# Estimates from a network trained on simulations for known or invented materials

We ran ML-r2SCAN on amorphous SiO2/HfO2 with an oxide layer of 50% Th and 50% Yb, at 3.6×10¹⁴ cations/cm² (remark: a learned potential made the glass; this method failed a lab check; the HfO2 is largely crystalline) and found that its Vth change is -0.305 V.
We ran ML-r2SCAN on amorphous SiO2/HfO2 with an oxide layer of 75% Mo and 25% Dy (remark: a learned potential made the glass; this method failed a lab check; the HfO2 is largely crystalline) and found that its Vth change is -0.240 V.
When the a-SiO₂/a-HfO₂ heterostructure with a ternary oxide interlayer of 50 cation% Ag and 50 cation% W is calculated with ML-r2SCAN (remark: a learned potential made the glass; this method failed a lab check; the HfO2 is largely crystalline), the Vth change is -0.679 V.
When amorphous SiO2/HfO2 with an oxide layer of 50% B and 50% Ti is calculated with ML-r2SCAN (remark: a learned potential made the glass; this method failed a lab check; the HfO2 is largely crystalline), the Vth change is -0.112 V.
We ran ML-r2SCAN on the a-SiO₂/a-HfO₂ heterostructure with a ternary oxide interlayer of 75 cation% Ag and 25 cation% Nb (remark: a learned potential made the glass; this method failed a lab check; the HfO2 is largely crystalline) and found that its Vth change is -0.860 V.
When the a-SiO₂/a-HfO₂ heterostructure with a ternary oxide interlayer of 50 cation% Lu and 50 cation% Sc is calculated with ML-r2SCAN (remark: a learned potential made the glass; this method failed a lab check; the HfO2 is largely crystalline), the Vth change is -0.188 V.
We ran ML-r2SCAN on SiO₂/HfO₂ (amorphous, oxide dipole layer with W/Yb = 50/50, W + Yb dose: 10.9×10¹⁴ atoms/cm²) (remark: a learned potential made the glass; this method failed a lab check; the HfO2 is largely crystalline) and found that its Vth change is -0.102 V.
We ran ML-r2SCAN on the a-SiO₂/a-HfO₂ heterostructure with a ternary oxide interlayer of 50 cation% Ba and 50 cation% Ge (remark: a learned potential made the glass; this method failed a lab check; the HfO2 is largely crystalline) and found that its Vth change is -0.804 V.
We ran ML-r2SCAN on the a-SiO₂/a-HfO₂ heterostructure with a ternary oxide interlayer of 50 cation% Ce and 50 cation% Ga (remark: a learned potential made the glass; this method failed a lab check; the HfO2 is largely crystalline) and found that its Vth change is -0.279 V.
We ran ML-r2SCAN on the a-SiO₂/a-HfO₂ heterostructure with a ternary oxide interlayer of 75 cation% Pa and 25 cation% Ag (remark: a learned potential made the glass; this method failed a lab check; the HfO2 is largely crystalline) and found that its Vth change is -0.409 V.
We ran ML-r2SCAN on amorphous SiO2/HfO2 with an oxide layer of 50% Dy and 50% Y, at 3.6×10¹⁴ cations/cm² (remark: a learned potential made the glass; this method failed a lab check; the HfO2 is largely crystalline) and found that its Vth change is -0.390 V.
We ran ML-r2SCAN on the a-SiO₂/a-HfO₂ heterostructure with a ternary oxide interlayer of 50 cation% Gd and 50 cation% W (remark: a learned potential made the glass; this method failed a lab check; the HfO2 is largely crystalline) and found that its Vth change is -0.251 V.
We ran ML-r2SCAN on the a-SiO₂/a-HfO₂ heterostructure with a ternary oxide interlayer of 75 cation% Cs and 25 cation% Lu (remark: a learned potential made the glass; this method failed a lab check; the HfO2 is largely crystalline) and found that its Vth change is -1.739 V.
We ran ML-r2SCAN on the a-SiO₂/a-HfO₂ heterostructure with a ternary oxide interlayer of 75 cation% Ba and 25 cation% P (remark: a learned potential made the glass; this method failed a lab check; the HfO2 is largely crystalline) and found that its Vth change is -1.179 V.
When the a-SiO₂/a-HfO₂ heterostructure with a ternary oxide interlayer of 75 cation% Sm and 25 cation% Ba is calculated with ML-r2SCAN (remark: a learned potential made the glass; this method failed a lab check; the HfO2 is largely crystalline), the Vth change is -0.791 V.
When NiO_x-inserted amorphous SiO₂/HfO₂ at a cation dose of 3.6×10¹⁴ cm⁻² is calculated with ML-r2SCAN (remark: a learned potential made the glass; this method failed a lab check; the HfO2 is largely crystalline), the Vth change is -0.438 V.